Estimates, from a fitted model

For each compound: ML-estimated Debye temperature [K]; ML-estimated formation enthalpy [eV per atom]; ML-estimated modulus of elasticity [GPa]; ML-estimated polycrystalline shear modulus [GPa]; ML-estimated bulk modulus K [GPa]
Na4Sr3As4, 271 -0.92 59 25 38.0
RbFe2O3, 343 -1.71 80 30 69
RuSn, 301 -0.19 180 66 143
Cs7Ca3C6IO21, 264 -2.10 47 19 38.7
CaY0.85Nd0.15Nb2O7, 474 -3.31 160 64 133
VGeAu, 260 -0.15 130 48 128
Ru7Si3, 426 -0.37 280 110 261
YZnAg4, 241 -0.24 100 34 88
NdCoMg4, 308 -0.12 67 26 51
PrV6Pb6, 273 -0.07 140 57 96
Rh7Si3, 375 -0.68 240 90 232
cubic CaPd3 (space group Fm-3m, #225), 262 -0.54 110 41 121
TiSn2Al, 323 -0.32 120 48 88
LaAs3Rh, 299 -0.92 130 52 113
Mn0.2417Fe0.725Ga0.2833Al0.05, 391 -0.16 170 64 130
K4SrZrFeF13, 329 -3.43 54 21 45.2
ErMgRh, 224 -0.64 78 28 84
Ba0.92Ni4Sb8Sn4, 263 -0.31 110 43 80
BaZn0.6Cd0.4AsF, 275 -2.01 73 30 54
K2Y2ZnSi5O15, 477 -3.18 100 40 77
RbAgPS3, 195 -0.70 29 11 23.1
In2Rh3O2, 324 -0.95 180 68 157
Ga2S2.7Se0.3, 297 -0.98 62 24 45.2
NdB2Rh2C, 375 -0.60 160 61 197
AgGdH2S2O9, 313 -1.81 52 20 59
TaNiO2, 371 -2.00 210 80 196
GaMo2S4, 352 -0.88 120 46 96
NbN2 (niobium dinitride), 710 -0.73 490 200 337
Ni0.957Pb0.043, 407 0.00 190 72 179
Cr3Sn2S2, 293 -0.46 90 36 75
Mo0.43Hf0.57, 267 -0.16 150 56 154
Tl5Se3, 99.1 -0.32 26 10 23.1